# Surrogate-model predictions for materials that may not exist

[ML-DFT (r2SCAN)] InS(SH) (P-3): high-frequency dielectric constant = 5.36
[ML-hybrid DFT (HSE06)] Cu2MoO6 (C2/m): predicted energy gap = 1.69 eV
[ML-r²SCAN+rVV10] Na3YPu2Te6 (#12), calculated at 300 K: kL (no isotope scattering) = 1.82 W m-1 K-1
[ML-r²SCAN+rVV10 with HSE06 band edges] Pb3O4(110) (Pbam) on a Cu2SiSe3(010) (Cc) substrate: hole barrier from Pb3O4 into Cu2SiSe3 = -0.94 eV